According to ML-r2SCAN meta-GGA, trigonal intermetallic PuLiAl2 (#164) has a bulk modulus of 58 GPa.
According to ML-HSE06 + SOC, the GaSb/Al0.4375In0.5625Sb heterojunction (substrate: InAs(110)) (remark: this method failed a lab check) has a valence-band edge of GaSb above that of In0.5625Al0.4375Sb of -0.02 eV.
At the ML-HSE06 + SOC level, the In0.8125Ga0.1875As0.6875P0.3125/AlAs heterojunction (substrate: AlAs(001)) (remark: this method failed a lab check) shows a valence-band edge of In0.8125Ga0.1875As0.6875P0.3125 above that of AlAs of 0.66 eV.
At the ML-r²SCAN+rVV10 level, Sc12SnGe2S6 (P-3m1) shows a bulk modulus of 89 GPa.